- Pb-Mg-As glass (24 at.% Mg and 7 at.% As, balance Pb): ML-r²SCAN (remark: a learned potential made the glass) static dielectric constant 24.1